Surrogate-model predictions

Formula & Theory & Remark & Result \\
\hline
Pm-3m MgAg(100) on Fm-3m ThGe(100) & estimated r2SCAN+rVV10 & - & interface separation energy 1.6 J/m² \\
Rh (001)/Sb$_2$O$_3$ (100) interface & estimated r2SCAN+rVV10 & this method failed a lab check: a work of adhesion's change between two substrates & work of interfacial separation per unit area 1.1 J/m² \\
Fm-3m Rb$_2$O (111) on F-43m GaAs (110) & estimated r2SCAN+rVV10 & - & interface separation energy 0.3 J/m² \\
Cmc2$_1$ Al$_4$CO$_4$ (010) on R-3m CuGaO$_2$ (01-12) & estimated r2SCAN+rVV10 & - & interface separation energy 1 J/m² \\
Cmcm ZrSi$_2$ (010) on R-3c Cr$_2$O$_3$ (01-12) & estimated r2SCAN+rVV10 & this method failed a lab check: work of separation & interface separation energy 2.8 J/m² \\
Co (0001)/BeO (10−10) interface & estimated r2SCAN+rVV10 & this method failed a lab check: a work of adhesion's change between two substrates & work of interfacial separation per unit area 0.9 J/m² \\
Li(110) on WO2(111) (tugarinovite structure) & estimated r2SCAN+rVV10 & this method has passed no lab check, and failed one on pairs that react & work of interfacial separation per unit area 1.9 J/m² \\
P6$_3$/mmc Mo$_2$GaC (0001) on I4$_1$/amd YSi$_2$ (001) & estimated r2SCAN+rVV10 & - & interface separation energy 4.3 J/m² \\
Fm-3m LaTe (100) on F-43m SiC (110) & estimated r2SCAN+rVV10 & this method failed a lab check: work of separation & interface separation energy 2.2 J/m² \\
Pbcn Mo$_2$C (111) on P-31m CdAs$_2$O$_6$ (10-10) & estimated r2SCAN+rVV10 & this method failed a lab check: work of separation & interface separation energy 3.2 J/m² \\
Pnma SrRuO$_3$ (010) on P4/mmm NbIr (101) & estimated r2SCAN+rVV10 & - & interface separation energy 4.3 J/m² \\
Fm-3m ScB$_{12}$ (111) on P6$_3$/mmc K$_3$Sb (0001) & estimated r2SCAN+rVV10 & this method failed a lab check: work of separation & interface separation energy 1.1 J/m² \\
P2$_1$3 CoSi (100) on Im-3m Fe (110) & estimated r2SCAN+rVV10 & - & interface separation energy 3.9 J/m² \\
P6$_3$/mcm Hf$_5$Al$_3$N (10-11) on Fm-3m Fe$_3$Al (110) & estimated r2SCAN+rVV10 & - & interface separation energy 3.3 J/m² \\
Pm-3m LaMg(100) on I41/amd ScVO4(101) & estimated r2SCAN+rVV10 & this method failed a lab check: work of separation & interface separation energy 2.5 J/m² \\
I41md NbP(001) on Pm-3m ZrRh3(111) & estimated r2SCAN+rVV10 & - & interface separation energy 4.7 J/m² \\
R-3m PtCoO$_2$ (0001) on P2$_1$/m Nb$_2$Se$_3$ (10-1) & estimated r2SCAN+rVV10 & - & interface separation energy 2.8 J/m² \\
Pm-3m MgPd(100) on P63/mmc Ho(0001) & estimated r2SCAN+rVV10 & - & interface separation energy 3.5 J/m² \\
Fddd Sc$_2$Se$_3$ (001) on Fm-3m Na$_2$O (110) & estimated r2SCAN+rVV10 & - & interface separation energy 1.6 J/m² \\
Pna2$_1$ BiInO$_3$ (110) on F-43m TiPtGe (100) & estimated r2SCAN+rVV10 & - & interface separation energy 1.7 J/m² \\
Ba (110)/MoSi$_2$ (101) interface & estimated r2SCAN+rVV10 & this method has passed no lab check, and failed one on pairs that react & work of interfacial separation per unit area 2 J/m² \\
Im-3m Na (110) on I4/mmm Pt$_2$Si (112) & estimated r2SCAN+rVV10 & - & interface separation energy 2 J/m² \\
R-3 CaMgC$_2$O$_6$ (21-34) on Pnma GeSe (100) & estimated r2SCAN+rVV10 & - & interface separation energy 0.3 J/m² \\
P2$_1$3 PtAl (110) on P2$_1$/c TaON (100) & estimated r2SCAN+rVV10 & this method failed a lab check: work of separation & interface separation energy 1.9 J/m² \\